Properties predicted by machine learning (not simulated directly):

With ML-r2SCAN+rVV10 with HSE06 band edges, we obtain for P-3m1 MgBe2N2(10-11) on Fd-3m Ge(100) a valence offset (film less substrate) of -1.54 eV. With ML-r2SCAN+rVV10 with HSE06 band edges, we obtain for I41/a SrAu2O4(112) on Pnma YScO3(100) a valence offset (film less substrate) of 0.63 eV. Calculations on the TaON(111)/Ge2Sb2Te5(0001) heterointerface with ML-r2SCAN+rVV10 with HSE06 band edges yield a valence offset (film less substrate) of -2.41 eV. Calculations on Fm-3m NaI(100) on P21 HfZrO4(001) [ferroelectric hafnia (100)] with ML-r2SCAN+rVV10 with HSE06 band edges yield a valence offset (film less substrate) of 1.80 eV. With ML-r2SCAN+rVV10 with HSE06 band edges, we obtain for the SnO2(110)/Cs2SnCl6(100) heterointerface a valence offset (film less substrate) of -0.90 eV. With ML-r2SCAN+rVV10 with HSE06 band edges, we obtain for the LaNbO4(010)/SrSnO3(010) heterointerface a valence offset (film less substrate) of -0.52 eV. With ML-r2SCAN+rVV10 with HSE06 band edges, we obtain for the BaGeO3(001)/SrTiO3(100) heterointerface, lattice match 2 a valence offset (film less substrate) of -1.00 eV. With ML-r2SCAN+rVV10 with HSE06 band edges, we obtain for the BaSe(100)/Rb2TeCl6(111) heterointerface a valence offset (film less substrate) of 1.97 eV. Calculations on the SrBi2Ta2O9(100)/hexagonal MoTe2(0001) heterointerface with ML-r2SCAN+rVV10 with HSE06 band edges yield a valence offset (film less substrate) of -2.81 eV. Calculations on the SrF2(111)/CaZn2As2(0001) heterointerface with ML-r2SCAN+rVV10 with HSE06 band edges yield a valence offset (film less substrate) of -6.08 eV. With ML-r2SCAN+rVV10 with HSE06 band edges, we obtain for the Bi2Se3(0001)/ZnGa2S4(100) heterointerface a valence offset (film less substrate) of 2.11 eV. Calculations on the CaZn2As2(10-11)/cubic C(110) heterointerface with ML-r2SCAN+rVV10 with HSE06 band edges yield a valence offset (film less substrate) of 1.16 eV. With ML-r2SCAN+rVV10 with HSE06 band edges, we obtain for P63mc ZnO(10-10) on I-42d CuGaS2(110) a valence offset (film less substrate) of -1.51 eV. With ML-r2SCAN+rVV10 with HSE06 band edges, we obtain for the Ca2SnO4(101)/AlSb(110) heterointerface a valence offset (film less substrate) of -2.93 eV. With ML-r2SCAN+rVV10 with HSE06 band edges, we obtain for the SrS(100)/Li2ZrF6(20-21) heterointerface a valence offset (film less substrate) of 5.93 eV. Calculations on the CaMg2N2(10-11)/Ca3BN3(110) heterointerface with ML-r2SCAN+rVV10 with HSE06 band edges yield a valence offset (film less substrate) of -0.46 eV. Calculations on R-3m NaN3(01-12) on Pbca ZnAs(001) with ML-r2SCAN+rVV10 with HSE06 band edges yield a valence offset (film less substrate) of -2.55 eV. With ML-r2SCAN+rVV10 with HSE06 band edges, we obtain for P3121 AlPO4(0001) on F-43m BP(110) a valence offset (film less substrate) of -3.50 eV. Calculations on the Li2Se(110)/SrZrN2(10-14) heterointerface with ML-r2SCAN+rVV10 with HSE06 band edges yield a valence offset (film less substrate) of -1.00 eV. With ML-r2SCAN+rVV10 with HSE06 band edges, we obtain for the CaZn2As2(0001)/MoO3(100) heterointerface a valence offset (film less substrate) of 3.07 eV. Calculations on P-4m2 InGaAs2(100) [zincblende (110)] on Fddd SrN6(001) with ML-r2SCAN+rVV10 with HSE06 band edges yield a valence offset (film less substrate) of 2.68 eV. With ML-r2SCAN+rVV10 with HSE06 band edges, we obtain for the Na2PtO2(001)/K2PdCl6(110) heterointerface a valence offset (film less substrate) of 1.09 eV. Calculations on the cubic GeTe(110)/RbNdS2(10-14) heterointerface, lattice match 2 with ML-r2SCAN+rVV10 with HSE06 band edges (remark: 4f levels left out) yield a valence offset (film less substrate) of 1.85 eV. With ML-r2SCAN+rVV10 with HSE06 band edges, we obtain for the SrS(100)/KMgF3(110) heterointerface a valence offset (film less substrate) of 5.08 eV.